Rough figures, taken from calculations and perturbed at random

## HfO2 (space group Pca21), Ti on Hf's site next to Zr on Hf's site
approximate HSE06 hybrid DFT results
remark: the host may rearrange around Ti_Hf(+2)
binding energy for Ti(Hf) (q = +2) + Zr(Hf) (q = 0) ⇌ (Ti(Hf)–Zr(Hf)) (q = +2) (energy released on pairing): -0.04 eV